Approximate values from a learned model (not first-principles results).

cubic ordered Mg0.25Cd0.75S in P-43m, cubic by ML-r²SCAN+rVV10 -> highest LO phonon frequency at Γ 365 1/cm
trigonal CaCuP2O7 in P312, trigonal by ML-r²SCAN+U -> highest LO phonon frequency at Γ 1234 1/cm
monoclinic Na2LaPuO6 in P2_1/c, monoclinic by ML-r²SCAN+U -> highest LO phonon frequency at Γ 734 1/cm
huntite-type neodymium aluminum borate by ML-r²SCAN -> highest LO phonon frequency at Γ 1474 1/cm
Mg2HgCdS4 in I-42m by ML-r²SCAN -> highest LO phonon frequency at Γ 380 1/cm
triclinic AgSc4AlO8 in P-1, triclinic by ML-r²SCAN+rVV10 -> highest LO phonon frequency at Γ 782 1/cm
ZnIn2Te2Se2 in R-3c by ML-r²SCAN+rVV10 -> highest LO phonon frequency at Γ 235 1/cm
tetragonal Ag2CdI4 (silver cadmium iodide) in I-4, tetragonal by ML-r²SCAN+rVV10 -> highest LO phonon frequency at Γ 149 1/cm
orthorhombic Sn2SO6 in Pmm2, orthorhombic by ML-r²SCAN+rVV10 -> highest LO phonon frequency at Γ 1166 1/cm
monoclinic SrSn2(TeO3)2Cl2 in P2_1, monoclinic by ML-r²SCAN -> highest LO phonon frequency at Γ 769 1/cm
Li4AgW2SO12 in P1 by ML-r²SCAN -> highest LO phonon frequency at Γ 1057 1/cm
Bi7IrAs8S24 in P1 by ML-r²SCAN+rVV10 -> highest LO phonon frequency at Γ 379 1/cm